Surrogate-model predictions

formula & functional & remark & interface separation energy [J m-2] \\
\hline
Na(110) in contact with C-terminated Ti$_{3}$AlC(111) & surrogate r2SCAN+rVV10 & this method has passed no lab check, and failed one on pairs that react & 1.48 \\